Estimates, from a fitted model

Columns: ML-estimated thermal conductivity k [W/(m K)]; ML-estimated highest zone-center phonon frequency [cm⁻¹]; ML-estimated melting point [kelvins]
Gd₃PrS₆ is 1.3 336 1880
InBa₃Sb₃ is 0.77 164 1351
RuOSbSe₂ is 2.0 562 1089
Ga₂B₃HO₈ (#62) is 5.0 2282 1149
Cd₀.₉₂Cu₀.₀₈O is 4.5 446 1460
Eu₃KP₇Zn₇ is 2.8 302 1500
Cd0.04Hg0.96Te is 1.2 140 897
InSr is 17 118 1118
CuCo₀.₃₉Sn₁.₆₁S₄ is 1.1 357 1060
TmGa₀.₉₄Si₀.₀₆Pt is 14 246 1764
KSc(WO4)2 is 2.9 971 1501
BiSrBaSe₃F is 0.67 252 1356
Sr₂Hg₃Na₂F₁₂ is 0.9 431 951
LiCo₀.₈Ho₀.₂F₄ (#88) is 2.4 623 917
Na₀.₀₅Sr₁.₉₅CdAs₂ is 1.2 204 1482
KBiTe2 is 0.78 132 1030
Sm₀.₃Zr₁.₇Si is 15 357 2245
Ti₀.₂₁Al₀.₇₉N (#225) is 24 713 2422
Pt₀.₀₁Ni₀.₉₉Sb is 42 269 1404
Cu₃GeP₇ is 4.2 462 1072
CaBaSi is 1.3 237 1450
LiY₀.₉Lu₀.₁F₄ is 4.9 478 1102
SnCu₃P₇ is 3.3 445 1040
KAg3S2 is 0.47 251 1069
Li0.72Ag0.28InS2 is 1.9 387 1161
CuYSO is 2.5 543 1760
Sc₀.₁₅Ga₀.₈₅N is 15 726 2131
La₀.₀₆Nd₀.₉₄N is 3.3 397 2415
InAs₀.₂₁Sb₀.₇₉ is 5.8 205 865
B₆Sb₂Ru₂₁ is 11 581 1801
Ho₁.₉₉Cu₀.₀₁O₃ is 9 602 2713
Cd2Ge is 12 144 711